Estimated by a model fitted to DFT

With surrogate r2SCAN+rVV10, we obtain for cubic TiIr$_3$(110)/rhombohedral RbSmO$_2$(10$\bar{1}$4) (remark: this method failed a lab check: work of separation) a work of separation of 1.54 J/m².

With surrogate r2SCAN+rVV10, we obtain for monoclinic Sb$_2$AsS$_2$(20$\bar{1}$)/tetragonal BaTiO$_3$(110) a work of separation of 0.5 J/m².

With surrogate r2SCAN+rVV10, we obtain for R-3m KLaS2(10-11) on P3121 AlPO4(0001) a work of separation of 0.89 J/m².

With surrogate r2SCAN+rVV10, we obtain for Fd-3m LaRu2(100) on Pm-3n Nb3Au(100) a work of separation of 4.61 J/m².

With surrogate r2SCAN+rVV10, we obtain for tetragonal NbTe$_4$(100)/hexagonal Ru(0001) a work of separation of 1.8 J/m².